Within ML-r2SCAN meta-GGA, Ta3Nb on amorphous SiO2 (remark: a learned potential made the glass; this method failed a lab check) is found to have a WF_eff of 4.0 eV. a crystalline TaAgN2/HfSiO4 gate stack was studied in ML-r2SCAN meta-GGA (remark: a learned potential made the glass; this method failed a lab check), where its WF_eff equals 4.5 eV. an In3Ru/HfSiO4 gate stack was studied in ML-r2SCAN meta-GGA (remark: a learned potential made the glass; this method failed a lab check), where its WF_eff equals 4.2 eV. a crystalline Ni3W/Al2O3 gate stack was studied in ML-r2SCAN meta-GGA (remark: a learned potential made the glass; this method failed a lab check), where its WF_eff equals 4.5 eV. crystalline W3Mg on amorphous ZrO2 with 2 O/nm² between them was studied in ML-r2SCAN meta-GGA (remark: a learned potential made the glass; this method failed a lab check), where its WF_eff equals 3.8 eV. Within ML-r2SCAN meta-GGA, Zr3La on amorphous Al2O3 (remark: a learned potential made the glass; this method failed a lab check) is found to have a WF_eff of 3.5 eV. Within ML-r2SCAN meta-GGA, a W3Cd/Al2O3 gate stack, interfacial oxygen 7 nm⁻² (remark: a learned potential made the glass; this method failed a lab check) is found to have a WF_eff of 4.9 eV. Within ML-r2SCAN meta-GGA, a Mo3In/Al2O3 gate stack (remark: a learned potential made the glass; this method failed a lab check) is found to have a WF_eff of 4.1 eV. Within ML-r2SCAN meta-GGA, a largely disordered Hf3La/Al2O3 gate stack (remark: a learned potential made the glass; this method failed a lab check) is found to have a WF_eff of 3.4 eV. Within ML-r2SCAN meta-GGA, a V3Ag/Al2O3 gate stack (remark: a learned potential made the glass; this method failed a lab check) is found to have a WF_eff of 3.9 eV. a ReW/Al2O3 gate stack was studied in ML-r2SCAN meta-GGA (remark: a learned potential made the glass; this method failed a lab check), where its WF_eff equals 4.1 eV. Within ML-r2SCAN meta-GGA, crystalline Ta3La on amorphous HfSiO4 (remark: a learned potential made the glass; this method failed a lab check) is found to have a WF_eff of 3.8 eV. Within ML-r2SCAN meta-GGA, a largely disordered Zr3Ni/HfSiO4 gate stack, interfacial oxygen 7 nm⁻² (remark: a learned potential made the glass; this method failed a lab check) is found to have a WF_eff of 3.8 eV. an Au3Mg/ZrO2 gate stack was studied in ML-r2SCAN meta-GGA (remark: a learned potential made the glass; this method failed a lab check), where its WF_eff equals 4.1 eV. Within ML-r2SCAN meta-GGA, a crystalline MoZrSi2/ZrO2 gate stack (remark: a learned potential made the glass; this method failed a lab check) is found to have a WF_eff of 3.8 eV. Within ML-r2SCAN meta-GGA, a crystalline Hf3TaC4/HfO2 gate stack (remark: a learned potential made the glass; this method failed a lab check) is found to have a WF_eff of 4.1 eV.